# Predictions of a model fitted to DFT

When amorphous Si51Mg34Al15 oxide is calculated with ML-r2SCAN+rVV10 (remark: a learned potential made the glass), the density is 2.69 g/cm³.

We ran ML-r2SCAN meta-GGA on melt-quenched amorphous B20C59Ni21 (remark: a learned potential made the glass) and found that its density is 5.22 g/cm³.

When melt-quenched amorphous SiSrOxNy (Si:Sr = 75:25, O:N = 68:32) is calculated with ML-r2SCAN+rVV10 (remark: a learned potential made the glass), the density is 3.16 g/cm³.

We ran ML-r2SCAN+rVV10 on amorphous Si78Li13Zr9 oxide (remark: a learned potential made the glass) and found that its density is 2.49 g/cm³.

When melt-quenched amorphous B30Mo35Si11W24 is calculated with ML-r2SCAN meta-GGA (remark: a learned potential made the glass), the density is 10.99 g/cm³.

When melt-quenched amorphous Sb6Si15Te62Zr17 is calculated with ML-r2SCAN+rVV10 (remark: a learned potential made the glass), the density is 5.02 g/cm³.

We ran ML-r2SCAN+rVV10 on amorphous Ge25Ag19Te56 (remark: a learned potential made the glass) and found that its density is 6.22 g/cm³.

We ran ML-r2SCAN+rVV10 on melt-quenched amorphous Ga8Ge8Sb67Zn17 (remark: a learned potential made the glass) and found that its density is 5.97 g/cm³.

When melt-quenched amorphous Sn0.71Ga0.19Zn0.1O1.805 is calculated with ML-r2SCAN+rVV10 (remark: a learned potential made the glass), the density is 6.34 g/cm³.

When melt-quenched amorphous AlZrOxNy (Al:Zr = 86:14, O:N = 23:77) is calculated with ML-r2SCAN+rVV10 (remark: a learned potential made the glass), the density is 3.55 g/cm³.

When melt-quenched amorphous Nb0.45Ga0.38Zr0.17O2.035 is calculated with ML-r2SCAN+rVV10 (remark: a learned potential made the glass), the density is 4.78 g/cm³.

When melt-quenched amorphous Si0.7P0.25Al0.05O2.1 is calculated with ML-r2SCAN+rVV10 (remark: a learned potential made the glass), the density is 2.30 g/cm³.

We ran ML-r2SCAN+rVV10 on melt-quenched amorphous Ga0.5B0.5O1.5 (remark: a learned potential made the glass) and found that its density is 3.64 g/cm³.

We ran ML-r2SCAN meta-GGA on a-Ca59Fe41 (remark: a learned potential made the glass) and found that its density is 2.75 g/cm³.

When melt-quenched amorphous Al0.57Zn0.29B0.08Ba0.06O1.325 is calculated with ML-r2SCAN+rVV10 (remark: a learned potential made the glass), the density is 3.80 g/cm³.

We ran ML-r2SCAN meta-GGA on a-Co79Si14Ta7 (remark: a learned potential made the glass) and found that its density is 9.23 g/cm³.

We ran ML-r2SCAN+rVV10 on amorphous Hf54La36Ti10 oxide (remark: a learned potential made the glass) and found that its density is 7.68 g/cm³.

When melt-quenched amorphous La0.71Nb0.29O1.79 is calculated with ML-r2SCAN+rVV10 (remark: a learned potential made the glass), the density is 5.87 g/cm³.

We ran ML-r2SCAN+rVV10 on amorphous 77TiO<sub>2</sub>–23ZrO<sub>2</sub> (mol%) (remark: a learned potential made the glass) and found that its density is 4.34 g/cm³.

We ran ML-r2SCAN+rVV10 on amorphous Si55Ca45 oxynitride with 25% N (remark: a learned potential made the glass) and found that its density is 2.87 g/cm³.

When melt-quenched amorphous Ta0.5Hf0.34Al0.1Sc0.06O2.17 is calculated with ML-r2SCAN+rVV10 (remark: a learned potential made the glass), the density is 7.79 g/cm³.

When amorphous Sn51Zn25Al24 oxide is calculated with ML-r2SCAN+rVV10 (remark: a learned potential made the glass), the density is 5.74 g/cm³.

We ran ML-r2SCAN+rVV10 on melt-quenched amorphous WLuSiOxNy (W:Lu:Si = 83:13:4, O:N = 93:7) (remark: a learned potential made the glass) and found that its density is 5.87 g/cm³.

When melt-quenched amorphous Sc0.52Ta0.24Si0.24O1.86 is calculated with ML-r2SCAN+rVV10 (remark: a learned potential made the glass), the density is 4.72 g/cm³.